Output of a DFT surrogate (not first-principles results).

Ir2P on InGaP2(001) by ML-r²SCAN with HSE06 band edges (remark: this method failed a lab check) → φ_Bn 0.79 eV
ScGa/Ge(110) by ML-r²SCAN with HSE06 band edges (remark: this method failed a lab check) → φ_Bn 0.45 eV